Estimates, from a fitted model

# ML-estimated transverse speed of sound [mm/μs]; ML-estimated thermal conductivity κ [W/(m K)]; ML-estimated volume per atom [Å³]; ML-estimated characteristic Debye temperature [K]; ML-estimated bulk modulus [GPa]
manganese aluminum nitride (Mn3AlN2) = 4.0, 8.4, 10.55, 538, 149
titanium phosphide (Ti3P) = 3.9, 5.01, 15.32, 413, 145
Cu3H6I2NiO6 = 2.1, 1.96, 12.28, 270, 39.3
Co-Ni compound Co0.9Ni0.1 = 3.1, 92, 11.19, 447, 182
GeH2Ni2O5 = 3.5, 4.78, 9.20, 520, 101
Al2Ge3Ni3O12 = 4.2, 5.3, 9.78, 645, 192
La3Na5O12Sb2 = 3.0, 1.63, 14.22, 399, 87
zirconium rhenium arsenide (Zr6ReAs5) = 3.0, 5.3, 19.02, 336, 138